Rough figures, taken from calculations and perturbed at random

Task: estimate the approximate HSE06 result for Ta substituting for Hf paired with Al substituting for Hf in monoclinic ordered Hf0.5Zr0.5O2 [Pc] (chemically ordered alloy).
Answer: E_CBM - E(−1/−2) 0.54 eV

Task: estimate the approximate HSE06 result for Mg on Ga's site next to a vacancy of Ga in wurtzite GaN [P63mc] (remark: the host may rearrange around Mg_Ga–v_Ga(0); Mg_Ga–v_Ga can rearrange into a lower defect).
Answer: E_CBM - E(0/−1) 1.76 eV

Q: What does approximate HSE06 give for Ti substituting for Hf paired with F substituting for O in tetragonal HfSiO4 [I41/amd]?
A: The E_CBM - E(0/−1) is 2.03 eV.

Task: estimate the approximate HSE06 result for La substituting for Zr paired with C substituting for O in baddeleyite (ZrO2).
Answer: E_CBM - E(+3/0) 2.12 eV

Q: What does approximate HSE06 give for an O vacancy defect paired with an O vacancy defect in baddeleyite-type HfO2?
A: The E_CBM - E(+3/+2) is 2.14 eV.

Task: estimate the approximate HSE06 result for a native C interstitial paired with substitutional As in diamond (C).
Answer: E_CBM - E(+2/+1) 5.28 eV